Estimates, from a fitted model

For each compound: ML-estimated band gap [eV]; ML-estimated static dielectric constant
Ca2MnMoO6 [P21/c] is 1.43, 27
Ba<sub>2</sub>AlMoO<sub>6</sub> is 1.30, 21
Ca3TeBr2O4 is 4.10, 8
Cs<sub>3</sub>NaSi<sub>3</sub>Se<sub>8</sub> is 2.79, 7.3
BaY<sub>2</sub>PdS<sub>5</sub> is 1.54, 18
orthorhombic BiSeCl [Pnma] is 1.56, 38
Ge<sub>0.09</sub>Pb<sub>0.91</sub>Te is 0.30, 390
Bi2Se2.4S0.6 is 0.39, 90
Ba<sub>0.8</sub>Sr<sub>1.2</sub>ZnWO<sub>6</sub> is 3.59, 25
LiLaO<sub>2</sub> is 5.34, 26
NbAg<sub>3</sub>Se<sub>4</sub> is 2.05, 5.9
Ru2WO6 is 0.70, 23
Cd<sub>6</sub>S<sub>5</sub>I<sub>2</sub> is 2.31, 12
LaTlSnSe4 is 1.47, 23
InSb<sub>2</sub>O<sub>4</sub>Br is 2.56, 21
InP<sub>0.81</sub>Sb<sub>0.19</sub> is 0.92, 14
Tb<sub>0.3</sub>La<sub>1.7</sub>O<sub>3</sub> is 5.17, 20
GaAsH4O6 is 5.16, 6.5
N<sub>2.85</sub>P<sub>0.15</sub>TeS<sub>4</sub>Cl<sub>5</sub> is 2.50, 7.3
Rb<sub>2</sub>NaTm<sub>0.92</sub>Rh<sub>0.08</sub>Cl<sub>6</sub> is 4.10, 6.5
Al0.45Hg0.4Sb0.6Te0.55 is 1.01, 19
Fe<sub>1.8</sub>Co<sub>0.2</sub>O<sub>3</sub> is 2.05, 22
SnZr<sub>0.62</sub>Ti<sub>0.38</sub>Se<sub>3</sub> is 0.80, 46
orthorhombic RbY(TiO<sub>3</sub>)<sub>2</sub> [Pnma] is 3.28, 220
Cs<sub>3</sub>Zn<sub>2</sub>F<sub>7</sub> is 7.40, 8
NdBiSSeO is 0.57, 64
Tl<sub>3</sub>NbS<sub>4</sub> is 2.19, 20
KZrSbO<sub>5</sub> is 4.12, 14
Tl<sub>2</sub>In<sub>2</sub>TeO<sub>3</sub> is 1.53, 28
InSeBO<sub>2</sub> is 2.64, 9
Ag<sub>2</sub>Se<sub>4</sub>MoO<sub>12</sub> is 3.14, 14
KCu<sub>2</sub>BO<sub>3</sub>F<sub>2</sub> is 2.97, 6.8